These calculated values have been blurred a little, so none is exact

| Compound | Symmetry | Case | Functional | Remark | Result |
|---|---|---|---|---|---|
| zinc-blende ZnS | F-43m | Ag_Zn-V_Zn pair | approximate HSE06 | Ag_Zn–v_Zn(+1) can rearrange into a lower defect; the host may rearrange around Ag_Zn–v_Zn(+1); the host may rearrange around Ag_Zn–v_Zn(0); Ag_Zn–v_Zn can rearrange into a lower defect | ε(+1/0) referenced to the valence band edge 0.35 eV |
| C | Fd-3m | B on C's site next to Mg on C's site | approximate HSE06 | - | +1/0 level relative to the VBM 1.87 eV |
| bulk 2H-WSe2 | - | vacancy on the Se site | approximate HSE06 | - | transition level for 0/-1 relative to the VBM 1.05 eV |
| bulk 2H-MoS2 | - | Re_Mo substitution beside O at a S site | approximate HSE06 | at or just beyond a band edge in HSE06 | transition level above valence band (0/-1) 0.98 eV |
| InGaZnO4 | P2/m | complex of an empty O lattice site and the N_O substitutional defect at nearest-neighbour separation, an ordered alloy | approximate HSE06 | - | (+2/+1) level measured from the valence band maximum 1.06 eV |
| SiGe, ordered as zinc blende (the real alloy is random) | - | vacancy on the Si sublattice next to one C atom in place of a host Si atom | approximate HSE06 | C_Si–v_Si(0) can rearrange into a lower defect; C_Si–v_Si can rearrange into a lower defect | transition level for 0/-1 relative to the VBM -0.03 eV |
| polar orthorhombic HfO2 | - | Al on the Hf sublattice directly beside the Mg-on-Hf substitution | approximate HSE06 | the host may rearrange around Al_Hf–Mg_Hf(0); the host may rearrange around Al_Hf–Mg_Hf(-1) | 0/-1 level, VBM-referenced 1.33 eV |
| zircon-type ZrSiO4 | - | complex of La at a Zr site and La in place of one Zr atom | approximate HSE06 | - | (+2/0) level measured from the valence band maximum 0.62 eV |
| monoclinic ZrO2 | - | complex of Al on the Zr site and substitutional Ta on the Zr sublattice | approximate HSE06 | - | ε(+1/0) above the valence band maximum 0.97 eV |
| β-Si3N4 | - | Ge on Si's site next to O on N's site | approximate HSE06 | - | location of ε(+1/-1) above the valence band edge 2.96 eV |
| silicon | - | Si vacancy | approximate HSE06 | the host may rearrange around v_Si(-2) | position of the -1/-2 level above the VBM 0.78 eV |
| hafnon, HfSiO4 | - | phosphorus in place of one silicon atom | approximate HSE06 | some electrons of P_Si(-3) may be the host's own | transition level above valence band (-1/-3) 6.73 eV |
| anatase TiO2 | I41/amd | Mg on Ti's site next to Y on Ti's site | approximate HSE06 | - | -1/-3 charge-state transition energy above the VBM 1.07 eV |
| cuprite (Cu2O) | - | vacancy of Cu next to a vacancy of Cu | approximate HSE06 | the host may rearrange around v_Cu–v_Cu(-1) | 0/-1 ionization level above the VBM 0.14 eV |
| wurtzite GaN | - | nearest-neighbour configuration of an extra N atom between lattice sites and a single N interstitial | approximate HSE06 | - | transition level above valence band (+2/+1) 1.86 eV |
| wurtzite AlN | - | Mg in place of one Al atom paired with interstitial H | approximate HSE06 | - | thermodynamic charge transition level (0/-2) from the valence band 4.34 eV |
| θ-Al2O3 | - | nearest-neighbour configuration of an empty O lattice site and a vacancy on the O sublattice | approximate HSE06 | - | location of ε(+2/0) above the valence band edge 3.24 eV |
| β-Ga2O3 | - | Fe_Ga-N_O complex | approximate HSE06 | - | ε(+1/0) above the valence band maximum 1.38 eV |
| HfZrO4 | Pc | tantalum atom occupying a hafnium site next to the oxygen vacancy, an ordered alloy | approximate HSE06 | - | thermodynamic charge transition level (+3/+1) from the valence band 3.17 eV |
| rutile GeO2 | P42/mnm | As on Ge's site next to a vacancy of Ge | approximate HSE06 | As_Ge–v_Ge(+1) can rearrange into a lower defect; the host may rearrange around As_Ge–v_Ge(+1); the host may rearrange around As_Ge–v_Ge(0); As_Ge–v_Ge can rearrange into a lower defect | +1/0 level relative to the VBM 1.55 eV |
| zinc-blende GaP | - | vacant P site and a vacancy on the Ga sublattice on neighbouring sites | approximate HSE06 | - | position of the 0/-2 level above the VBM 1.03 eV |
| α-quartz SiO2 | P3221 | single Hf atom replacing Si paired with C substituting for O at nearest-neighbour distance | approximate HSE06 | C_O–Hf_Si(-1) has rearranged away from the named sites; C_O–Hf_Si(-2) has rearranged away from the named sites | -1/-2 level relative to the VBM 4.57 eV |